AuMgNb6S12 in C2 by ML-r²SCAN -> ρλ product along the least favorable axis 168 ×10⁻¹⁶ Ω m²
V7Fe5 in P42/mnm by ML-r²SCAN -> ρλ product along the least favorable axis 16.3 ×10⁻¹⁶ Ω m²
Nb-Cr-Ir compound Nb$_{2}$CrIr$_{9}$ in P4/mmm, tetragonal by ML-r²SCAN -> ρλ product along the least favorable axis 14.0 ×10⁻¹⁶ Ω m²
LaPd4Al2 in I4/mmm by ML-r²SCAN -> ρλ product along the least favorable axis 17.7 ×10⁻¹⁶ Ω m²
Sc7Ga7Cu4Ag2 in P-6m2 by ML-r²SCAN -> ρλ product along the least favorable axis 38.7 ×10⁻¹⁶ Ω m²
TaHf$_{3}$C$_{2}$As$_{2}$ in P3m1, trigonal by ML-r²SCAN -> ρλ product along the least favorable axis 30.4 ×10⁻¹⁶ Ω m²
La-Cu-Sc compound La$_{8}$Cu$_{2}$Sc in C2/m, monoclinic by ML-r²SCAN -> ρλ product along the least favorable axis 30.6 ×10⁻¹⁶ Ω m²
Os2Pt3VIn4 in P-4m2 by ML-r²SCAN -> ρλ product along the least favorable axis 44.4 ×10⁻¹⁶ Ω m²
Sc$_{3}$Al$_{6}$Ag$_{4}$GeRh$_{2}$ in I4mm, tetragonal by ML-r²SCAN -> ρλ product along the least favorable axis 27.5 ×10⁻¹⁶ Ω m²
Rh-In compound RhIn$_{4}$ in C2/m, monoclinic by ML-r²SCAN -> ρλ product along the least favorable axis 21.3 ×10⁻¹⁶ Ω m²
Pd3Au4Cu4 in Immm by ML-r²SCAN -> ρλ product along the least favorable axis 13.0 ×10⁻¹⁶ Ω m²
Sn-Zn compound Sn$_{2}$Zn in C2/m, monoclinic by ML-r²SCAN -> ρλ product along the least favorable axis 22.4 ×10⁻¹⁶ Ω m²
Co$_{3}$AsP$_{2}$ in Pmmn, orthorhombic by ML-r²SCAN -> ρλ product along the least favorable axis 22.7 ×10⁻¹⁶ Ω m²
Ti5NbInNi6Hg in Amm2 by ML-r²SCAN -> ρλ product along the least favorable axis 47.4 ×10⁻¹⁶ Ω m²
Sc-W-Au compound Sc$_{2}$WAu in I4/mmm, tetragonal by ML-r²SCAN -> ρλ product along the least favorable axis 16.5 ×10⁻¹⁶ Ω m²
Ba-Ag-Mg compound Ba$_{8}$Ag$_{5}$Mg in I-4, tetragonal by ML-r²SCAN -> ρλ product along the least favorable axis 44.0 ×10⁻¹⁶ Ω m²
Mg7Zn3 in C2/m by ML-r²SCAN -> ρλ product along the least favorable axis 12.4 ×10⁻¹⁶ Ω m²
Ba-Mn-Nb-Bi compound Ba$_{15}$Mn$_{4}$Nb$_{5}$Bi$_{6}$ in Cmcm, orthorhombic by ML-r²SCAN -> ρλ product along the least favorable axis 300 ×10⁻¹⁶ Ω m²
La$_{2}$Zr$_{6}$Si$_{3}$ (lanthanum zirconium silicide) in P-62m, hexagonal by ML-r²SCAN -> ρλ product along the least favorable axis 36.3 ×10⁻¹⁶ Ω m²
Ir-Pb compound Ir$_{2}$Pb$_{3}$ in R-3c, rhombohedral by ML-r²SCAN -> ρλ product along the least favorable axis 29.4 ×10⁻¹⁶ Ω m²
BaGaAg2 in Pmn21 by ML-r²SCAN -> ρλ product along the least favorable axis 44.7 ×10⁻¹⁶ Ω m²
Y$_{6}$Nb$_{5}$Te$_{3}$Pd$_{9}$S$_{2}$ in Pmmm, orthorhombic by ML-r²SCAN -> ρλ product along the least favorable axis 108 ×10⁻¹⁶ Ω m²
Pd2NbNi2 in P4/mbm by ML-r²SCAN -> ρλ product along the least favorable axis 20.2 ×10⁻¹⁶ Ω m²
Pd3CoZn4 in P4/mmm by ML-r²SCAN -> ρλ product along the least favorable axis 17.8 ×10⁻¹⁶ Ω m²
GaYIr$_{2}$Fe$_{2}$Ti$_{2}$ in P6$_{3}$/mmc, hexagonal by ML-r²SCAN -> ρλ product along the least favorable axis 35.4 ×10⁻¹⁶ Ω m²
ZrCuBi2 in Cmcm by ML-r²SCAN -> ρλ product along the least favorable axis 39.1 ×10⁻¹⁶ Ω m²
YLaNi$_{8}$B$_{2}$ (yttrium lanthanum nickel boride) in P6/mmm, hexagonal by ML-r²SCAN -> ρλ product along the least favorable axis 29.4 ×10⁻¹⁶ Ω m²
Sn$_{11}$Ir$_{4}$O$_{9}$ (tin iridium oxide) in P4/mmm, tetragonal by ML-r²SCAN -> ρλ product along the least favorable axis 128 ×10⁻¹⁶ Ω m²
Zr$_{17}$Nb$_{2}$Al$_{3}$Sb$_{11}$ (zirconium niobium aluminum antimonide) in P4/mmm, tetragonal by ML-r²SCAN -> ρλ product along the least favorable axis 53 ×10⁻¹⁶ Ω m²
Hf$_{6}$C$_{4}$As in Cmcm, orthorhombic by ML-r²SCAN -> ρλ product along the least favorable axis 73 ×10⁻¹⁶ Ω m²
ZrTa2Mo in Immm by ML-r²SCAN -> ρλ product along the least favorable axis 10.6 ×10⁻¹⁶ Ω m²
Ba-Mg-Tb compound Ba$_{3}$Mg$_{2}$Tb in Cmmm, orthorhombic by ML-r²SCAN -> ρλ product along the least favorable axis 45.7 ×10⁻¹⁶ Ω m²